Nd4MgTe7 (P-3m1) was studied in ML-r2SCAN+rVV10, where its CBM effective mass equals 0.54 m_e.

The (010) surface of K3VOS3 (Cmc21) (from the bulk band edges) was studied in ML-HSE06, where its ionization potential equals 4.95 eV.

Within ML-r2SCAN+rVV10, the Sn3Ge2O5(OH)4 homobilayer (parent space group 185) (remark: this method failed a lab check) is found to have a work of adhesion (Wad) of 0.381 J m⁻².

SiB4O8 (Pba2) was studied in ML-r2SCAN, where its CBM effective mass equals 0.69 m_e.

Within ML-r2SCAN, a neutral nitrogen vacancy (VN) in ordered Zr0.25Ti0.75N (R-3m) (N-rich) is found to have a defect formation energy of 3.03 eV.

Sr2Zr5N8 (C2/m) was studied in ML-r2SCAN, where its E_f equals -1.70 eV per atom.

A germanium vacancy (VGe) in Al4Ge3Pb5Se9S8 (P21/c) (in the growth that favours it most) was studied in ML-r2SCAN+rVV10 with HSE06 band edges (remark: further charges may be stable), where its midgap formation energy equals 1.66 eV.

Within ML-r2SCAN with HSE06 band edges, a LaGe/β-Ga2O3(100) stack (remark: this method failed a lab check) is found to have an n-type SBH of 0.03 eV.